Surrogate-model predictions.

We ran ML-r²SCAN+rVV10 on amorphous Sn64Ga20Ti16 oxide (remark: a learned potential made the glass) and found that its mass density is 6.01 g cm⁻³. When amorphous Co67Fe10Ta23 is calculated with ML-r²SCAN (remark: a learned potential made the glass), the mass density is 11.55 g cm⁻³. When amorphous Ge–Si–Al–O (14.2 at.% Ge, 13.1 at.% Si, 7.3 at.% Al and 65.5 at.% O) is calculated with ML-r²SCAN+rVV10 (remark: a learned potential made the glass), the mass density is 2.97 g cm⁻³. We ran ML-r²SCAN+rVV10 on amorphous Zn–Al–Ga–Sn–O (18.6 at.% Zn, 10.2 at.% Al, 6.8 at.% Ga, 6.8 at.% Sn and 57.6 at.% O) (remark: a learned potential made the glass) and found that its mass density is 5.15 g cm⁻³.